Compound  Space group  System  Theory  Remark  Result
RbNbO3  Pbcm  -  ML-r2SCAN+rVV10  -  bulk modulus 36.6 GPa
Fe₃₁Ta₄₅Nb₁₃Si₁₁ metallic glass  -  -  ML-DFT (r2SCAN)  a learned potential made the glass  density 12.29 g/cm³
BaAu4Ge6  P-6m2  (20-21) surface  ML-DFT (r2SCAN)  -  surface energy 0.56 J/m²
monoclinic Ca₃Ga₂P₄  #15  Mg substituting for Ga (MgGa)  ML-r2SCAN with HSE06 band edges  further charges may be stable  transition level above valence band (0/-1) 0.00 eV